Estimates for ideal, clean interfaces

{"formula": "C2/m NbAs2(10-1) on P63/mmc BaAgSb(10-12)", "xc": "estimated r²SCAN+rVV10", "remark": "this method failed a lab check: work of separation", "work of separation [J/m²]": 1.2}
{"formula": "cubic Cu3Au(110) grown on cubic LiGa(111)", "xc": "estimated r²SCAN+rVV10", "work of separation [J/m²]": 2.2}